Machine-learning estimates, not calculations

Hf0.5Zr0.5O2 in hafnia's polar orthorhombic form, with Hf and Zr in alternate (001) planes, B substituting for Hf immediately neighbouring the C_O substitutional defect / ML-estimated HSE06 / binding energy of the neutral pair 4.43 eV
monoclinic HfO2, O interstitial immediately neighbouring one Li atom in place of a host Hf atom / ML-predicted HSE06 / complex binding energy, Li_Hf(-3) + O_i(-2) → Li_Hf–O_i(-5) -0.7 eV
β-Si3N4, Sn-on-Si substitution and one Cd atom in place of a host Si atom on neighbouring sites / estimated HSE06 / binding energy (positive if they attract) (Fermi level at the valence band's top) 0.16 eV
3C-SiC, Ge on Si's site next to interstitial F / surrogate HSE06 / binding energy, neutral complex from neutral partners -0.02 eV
ZnO, Zn-site Nb with an adjacent Zn vacancy in the -1 charge state, wurtzite / estimated r2SCAN / hopping barrier for long-range diffusion 1.52 eV
beta-Ga2O3 in C2/m, vacancy of O next to interstitial vanadium (V, which isn't a vacancy) / surrogate hybrid DFT (HSE06) (remark: shallow levels aren't counted) / transition level ε(+1/0) measured from the VBM 3.83 eV
bixbyite In2O3, Ca_In-Ti_In pair / ML-estimated HSE06 (remark: shallow levels aren't counted) / +2/+1 thermodynamic level (from VBM) 0.1 eV
monoclinic ZrO2, complex of Ba on the Zr site and substitutional Si on the O sublattice / estimated HSE06 / binding energy (positive if they attract) (Fermi level at mid-gap) 3.16 eV
silicon, Re interstitial, q = -1 / ML-r2SCAN / rate-limiting migration barrier 1.24 eV
wurtzite GaN in P63mc, Ca occupying one Ga site and the Ti_Ga substitutional defect on neighbouring sites / surrogate HSE06 / binding energy (positive if they attract) (Ca_Ga(0) + Ti_Ga(+1) → Ca_Ga–Ti_Ga(+1)) 0.37 eV
zinc-blende GaAs, nearest-neighbor pair of P in place of one As atom and a Mn atom occupying a Ga site / ML-estimated HSE06 / binding energy for Mn_Ga(0) + P_As(0) → Mn_Ga–P_As(0) 0.22 eV
GeO2, +3 state of P on interstitial sites, α-quartz / ML-estimated HSE06 / diffusion barrier 1.57 eV